According to ML-r2SCAN with HSE06 band edges, an oxygen substitutional on arsenic in CsBaAs (space group F4̄3m, cubic) (remark: further charges may be stable) has a (+1/0) CTL above the VBM of 1.14 eV.

At the ML-r2SCAN with HSE06 band edges level, a chromium substitutional on neodymium in CsNdTe₄ (space group P4/nbm, tetragonal) (remark: further charges may be stable; 4f levels left out) shows a (+1/0) CTL above the VBM of 0.01 eV.

According to ML-HSE06, a nickel substitutional on sodium in CsNaHfTe₃ (space group Cmcm, orthorhombic) (remark: further charges may be stable) has a (+1/0) CTL above the VBM of 0.39 eV.

At the ML-r2SCAN+rVV10 with HSE06 band edges level, a lithium substitutional on magnesium in ordered Mg₀.₂₅Cd₀.₇₅Te (space group I4̄2m, tetragonal) (remark: further charges may be stable) shows a (+1/0) CTL above the VBM of 0.07 eV.

At the ML-DD-RSH-CAM level, the hydrogen vacancy in Ba(OH)Cl (space group Pnma, orthorhombic) (remark: further charges may be stable) shows a (+1/0) CTL above the VBM of 2.05 eV.

At the ML-r2SCAN with HSE06 band edges level, an indium substitutional on cadmium in Suzuki-type Na₆CdCl₈ (remark: further charges may be stable) shows a (+1/0) CTL above the VBM of 3.79 eV.

According to ML-DD-RSH-CAM, the oxygen vacancy in ordered Ca₀.₂₅Sr₀.₇₅O (space group Cmmm, orthorhombic) (remark: further charges may be stable) has a (+1/0) CTL above the VBM of 4.98 eV.

According to ML-DD-RSH-CAM, a carbon substitutional on oxygen in ordered AgGa₀.₅Al₀.₅O₂ (space group P3̄m1, trigonal) (remark: further charges may be stable) has a (+1/0) CTL above the VBM of 1.22 eV.

According to ML-r2SCAN with HSE06 band edges, interstitial O in Ag8MoWO10 (space group R-3) (remark: further charges may be stable) has a (+1/0) CTL above the VBM of 0.57 eV.

According to ML-r2SCAN with HSE06 band edges, an interstitial hydrogen atom in rocksalt CdO (remark: further charges may be stable) has a (+1/0) CTL above the VBM of 0.93 eV.

At the ML-DD-RSH-CAM level, antisite tellurium on the sulfur sublattice in HfTeS₃ (space group Pnma, orthorhombic) (remark: further charges may be stable) shows a (+1/0) CTL above the VBM of 0.38 eV.

At the ML-HSE06 level, Sb on Sn's site in Ba3Sn2 (space group P43212) (remark: further charges may be stable) shows a (+1/0) CTL above the VBM of 0.66 eV.

According to ML-DD-RSH-CAM, Al on Mg's site in Mg2SnSiP4 (space group P4/n) (remark: further charges may be stable) has a (+1/0) CTL above the VBM of 2.03 eV.

At the ML-HSE06 level, an oxygen substitutional on arsenic in AgSi₂As₃ (space group Cc, monoclinic) (remark: further charges may be stable) shows a (+1/0) CTL above the VBM of 0.35 eV.

At the ML-HSE06 level, a platinum substitutional on iridium in CdIrF₆ (space group R3̄, rhombohedral) (remark: further charges may be stable) shows a (+1/0) CTL above the VBM of 0.64 eV.

According to ML-r2SCAN+rVV10 with HSE06 band edges, antisite protactinium on the selenium sublattice in CsPaSe₃ (space group Pm3̄m, cubic) (remark: further charges may be stable) has a (+1/0) CTL above the VBM of 1.21 eV.